Learned estimates of DFT results for real and hypothetical materials:

Ba3Mn7O10 in Pmmn
functional: ML-r2SCAN+U
remark: without LO-TO splitting
highest phonon wavenumber at q = 0 (without LO–TO splitting): 574 cm^-1

SiLaON glass (25.9 at.% Si, 9.6 at.% La, 61.3 at.% O and 3.2 at.% N)
functional: ML-r2SCAN+rVV10
remark: a learned potential made the glass
mass per unit volume: 3.62 g/cm³